Estimates for ideal, clean interfaces

We ran ML-r2SCAN+rVV10 on Cr2O3(0001) [R-3c]/CdS(111)A [F-43m] and found that its work of separation is 1.01 J/m². We ran ML-r2SCAN+rVV10 on Al(111)/B-terminated Mo2B(001) (remark: this method has passed no lab check, and failed one on pairs that react) and found that its work of separation is 3.18 J/m². When CoGa3(111) [P4_2/mnm]/Ca2AsI(0001) [R-3m] is calculated with ML-r2SCAN+rVV10 (remark: this method failed a lab check: work of separation), the work of separation is 0.45 J/m². When W(110) [Im-3m]/Bi2Al4O9(100) [Pbam] is calculated with ML-r2SCAN+rVV10 (remark: this method failed a lab check: work of separation), the work of separation is 0.47 J/m². We ran ML-r2SCAN+rVV10 on LiRhO2(10-14) [R-3m]/TbNiSb(110) [F-43m] and found that its work of separation is 2.49 J/m². When Fm-3m Ag(111) on Fd-3m LiGa(111) is calculated with ML-r2SCAN+rVV10, the work of separation is 1.26 J/m². We ran ML-r2SCAN+rVV10 on Nb2B3(111) [Cmcm]/Re(10-11) [P6_3/mmc] and found that its work of separation is 5 J/m². When LuRh2(100) [Fd-3m]/Sr3P2O8(01-15) [R-3m] is calculated with ML-r2SCAN+rVV10 (remark: this method failed a lab check: work of separation), the work of separation is 1.44 J/m². We ran ML-r2SCAN+rVV10 on ErAs(100) [Fm-3m]/IrO2(100) [P4_2/mnm] and found that its work of separation is 2.52 J/m². When Ni3Si(110) [Pm-3m]/CuAlTe2(110) [I-42d] is calculated with ML-r2SCAN+rVV10 (remark: this method failed a lab check: work of separation), the work of separation is 2.48 J/m². When Ru(0001) [P6_3/mmc]/K2UO4(001) [I4/mmm] is calculated with ML-r2SCAN+rVV10 (remark: this method failed a lab check: work of separation), the work of separation is 0.51 J/m². When TiN(001) on InTaO4(010) (wolframite structure) is calculated with ML-r2SCAN+rVV10 (remark: this method failed a lab check: a work of adhesion's change between two substrates), the work of separation is 1.39 J/m².